Learned estimates of DFT results (not first-principles results).

We ran ML-r2SCAN+rVV10 on glassy Zr₀.₇₄Ta₀.₂₆O₂.₁₃ (remark: a learned potential made the glass) and found that its average number of nearest neighbors per cation is 6.4.

We ran ML-r2SCAN on ZnNi₄Sr₂Sb₃ (P-4m2) and found that its reflectance dip wavelength is 415 nm.

We ran ML-r2SCAN on Au₂PdLa (P6₃/mmc) and found that its universal anisotropy index A^U is 0.23.

When WMoLi₂BaO₈ (P-1) is calculated with ML-r2SCAN, the cohesive energy including spin-orbit coupling is 5.7 eV atom⁻¹.